Estimated by a model fitted to DFT

When CuPd(110) on top of TiSi(210) is calculated with estimated r2SCAN+rVV10 (remark: this method has passed no lab check, and failed one on pairs that react), the work of interfacial separation per unit area is 3.69 J m⁻².
We ran estimated r2SCAN+rVV10 on a hexagonal Ti(10-10)/monoclinic AlNbO4(001) stack (remark: this method failed a lab check: work of separation) and found that its interface separation energy is 1.96 J m⁻².
When a hexagonal WC(10-10)/trigonal SrZn2P2(0001) stack is calculated with estimated r2SCAN+rVV10 (remark: this method failed a lab check: work of separation), the interface separation energy is 1.35 J m⁻².
When Li(110) on Al-ended LiAlO2(101) (γ-LiAlO2 structure) is calculated with estimated r2SCAN+rVV10 (remark: this method failed a lab check: a work of adhesion's change between two substrates), the work of interfacial separation per unit area is 1.98 J m⁻².
When Im-3m Cr(100) on Fm-3m MgO(100) is calculated with estimated r2SCAN+rVV10 (remark: this method failed a lab check: work of separation), the interface separation energy is 2.23 J m⁻².
When P-6m2 MoC(10-10) on Cmcm BaPd(010) is calculated with estimated r2SCAN+rVV10, the interface separation energy is 1.78 J m⁻².
When Fd-3m Bi2Ru2O7(111) on Pm-3n Nb3Te(111) is calculated with estimated r2SCAN+rVV10, the interface separation energy is 4.34 J m⁻².
When a cubic AlSb(110)/orthorhombic PdSe2(001) stack is calculated with estimated r2SCAN+rVV10, the interface separation energy is 0.26 J m⁻².
We ran estimated r2SCAN+rVV10 on a cubic ScPd3(110)/orthorhombic LaFeO3(100) stack (remark: this method failed a lab check: work of separation) and found that its interface separation energy is 2.32 J m⁻².
We ran estimated r2SCAN+rVV10 on I4/mcm Hf2Si(101) on P-6m2 WC(11-20) and found that its interface separation energy is 4.95 J m⁻².
We ran estimated r2SCAN+rVV10 on a β-TeO3(0001)/orthorhombic Si2N2O(010) stack and found that its interface separation energy is 3.03 J m⁻².
When P4/mmm FePt(101) on I-42m Cu2HgGeS4(001) is calculated with estimated r2SCAN+rVV10 (remark: this method failed a lab check: work of separation), the interface separation energy is 1.72 J m⁻².
When a B2 HoRh(110)/tetragonal MnIr(112) stack is calculated with estimated r2SCAN+rVV10, the interface separation energy is 3.64 J m⁻².
We ran estimated r2SCAN+rVV10 on a L12 CuAu3(111)/orthorhombic Pd2B(101) stack and found that its interface separation energy is 2.72 J m⁻².
We ran estimated r2SCAN+rVV10 on a tetragonal MnGa(001)/tetragonal MgSiAs2(001) stack (remark: this method failed a lab check: work of separation) and found that its interface separation energy is 2.46 J m⁻².
We ran estimated r2SCAN+rVV10 on Pm-3m VTc(110) on Fd-3m YPt2(110) and found that its interface separation energy is 4.29 J m⁻².
When a hexagonal ZrNi3(10-11)/tetragonal Ta2Ni(101) stack is calculated with estimated r2SCAN+rVV10, the interface separation energy is 5.42 J m⁻².
When P4/mmm MnAl(001) on Pm-3m SrZrO3(110) is calculated with estimated r2SCAN+rVV10 (remark: this method failed a lab check: work of separation), the interface separation energy is 1.67 J m⁻².
We ran estimated r2SCAN+rVV10 on a tetragonal Mo5Ge3(110)/orthorhombic Pt3Ge2(100) stack and found that its interface separation energy is 3.82 J m⁻².
We ran estimated r2SCAN+rVV10 on a cubic YSe(100)/hexagonal PdTe(10-10) stack and found that its interface separation energy is 1.29 J m⁻².
We ran estimated r2SCAN+rVV10 on an orthorhombic Co2Si(101)/trigonal BaMg2P2(0001) stack (remark: this method failed a lab check: work of separation) and found that its interface separation energy is 2.11 J m⁻².
We ran estimated r2SCAN+rVV10 on Pm-3m TmAu(100) on Pm-3m TbMg(100) and found that its interface separation energy is 2.83 J m⁻².
We ran estimated r2SCAN+rVV10 on a Td-WTe2(001)/B2 HoRh(110) stack and found that its interface separation energy is 1.29 J m⁻².
We ran estimated r2SCAN+rVV10 on a cubic TiPtSn(110)/hexagonal BeO(10-10) stack and found that its interface separation energy is 1.31 J m⁻².